We take the ML-estimated shear modulus μ of barium ozonide (BaO6) [Fddd] to be 9.9 GPa.
We take the ML-estimated shear modulus μ of AsNbRh2O8 to be 84 GPa.
We take the ML-estimated shear modulus μ of dichromium carbide (Cr2C) to be 140 GPa.
We take the ML-estimated shear modulus μ of Cu2SiO4 to be 57 GPa.